Machine-learning estimates, not calculations

LuMg(100) grown on HfGe2(001) by ML-estimated r2SCAN+rVV10 -> work of separation 2.8 J/m²
I41md NbAs(001) on P63/m Nb3Se4(11-20) by ML-estimated r2SCAN+rVV10 -> work of separation 2.3 J/m²
Fm-3m TiN(100) on P63/mcm Y5Ge3(10-10) by ML-estimated r2SCAN+rVV10 -> work of separation 1.7 J/m²
Pa(110) grown on W5Si3(101) by ML-estimated r2SCAN+rVV10 -> work of separation 4.2 J/m²
CaAg(010) grown on Nb(110) by ML-estimated r2SCAN+rVV10 -> work of separation 1.9 J/m²
ZnSe2(100) grown on HgCdTe2(100) [zincblende (110)] by ML-estimated r2SCAN+rVV10 -> work of separation 0.4 J/m²
RuAl(100) grown on Hf3Ge(100) by ML-estimated r2SCAN+rVV10 -> work of separation 5.9 J/m²
BaSiO3(001) grown on MgH2(101) by ML-estimated r2SCAN+rVV10 -> work of separation 0.9 J/m²